Machine-learning estimates, not calculations

Within ML-estimated HSE06, the S–Ta complex (SN–TaSi) in β-Si$_3$N$_4$ (remark: shallow levels aren't counted) is found to have an acceptor level (0/−) above E$_v$ of 4.64 eV. Within ML-predicted HSE06, a vacancy of Si next to interstitial Cu in 4H-SiC (space group P63mc) (remark: shallow levels aren't counted) is found to have an acceptor level (0/−) above E$_v$ of 1.6 eV. Within ML-predicted HSE06, the Ga–Fe complex ($\mathrm{Ga_{Si}}$–$\mathrm{Fe_{i}}$) in low quartz (SiO$_2$) (remark: shallow levels aren't counted) is found to have a donor level (+/0) above E$_v$ of 3 eV. The P–vacancy complex (PO–VMg) in MgO (space group Fm$\bar{3}$m, no. 225) was studied in estimated HSE06 (remark: shallow levels aren't counted), where its transition level (3+/+) above E$_v$ equals 1.47 eV. Mo on Hf's site next to a vacancy of O in HfO2 (space group Pca21) was studied in estimated HSE06 (remark: shallow levels aren't counted), where its donor level (+/0) above E$_v$ equals 3.62 eV. Within surrogate HSE06, the Cd–Mn complex ($\mathrm{Cd_{Ge}}$–$\mathrm{Mn_{i}}$) in α-quartz GeO$_2$ (remark: shallow levels aren't counted) is found to have a double donor level (2+/+) above E$_v$ of 0.42 eV. Within ML-predicted HSE06, F on O's site next to In on Zr's site in monoclinic ZrO2 (space group P21/c) (remark: shallow levels aren't counted) is found to have a transition level (0/2−) above E$_v$ of 5.01 eV. Li on Al's site next to Sn on Al's site in α-Al2O3 (space group R-3c) was studied in estimated HSE06 (remark: shallow levels aren't counted), where its double donor level (2+/+) above E$_v$ equals 0.37 eV. The Cd–Zn complex (CdAl–ZnAl) in 2H-AlN was studied in estimated HSE06 (remark: shallow levels aren't counted), where its acceptor level (0/−) above E$_v$ equals 0.83 eV. Within ML-estimated HSE06, the H–Li complex ($\mathrm{H_{i}}$–$\mathrm{Li_{i}}$) in C (space group Fd$\bar{3}$m, no. 227) (remark: shallow levels aren't counted) is found to have a donor level (+/0) above E$_v$ of 1.86 eV. The Ag–C complex (AgHf–CZr) in ZrHfO$_4$ (space group Pc, no. 7) (modeled as an ordered alloy) was studied in estimated HSE06 (remark: shallow levels aren't counted), where its double acceptor level (−/2−) above E$_v$ equals 1.76 eV. Within surrogate HSE06, the Ca–vacancy complex (CaGa–VZn) in ZnGaInO$_4$ (space group P2/m, no. 10) (modeled as an ordered alloy) (remark: shallow levels aren't counted) is found to have a donor level (+/0) above E$_v$ of 0.83 eV.